Surrogate-model predictions

Within ML-HSE06, the (Sr_Hf–Lu_Hf) defect complex in polar orthorhombic hafnium oxide in Pca2_1 is found to have a binding energy of the complex (Lu_Hf^- + Sr_Hf^2- ⇌ (Lu_Hf-Sr_Hf)^3-, isolated defects minus complex) of -0.3 eV.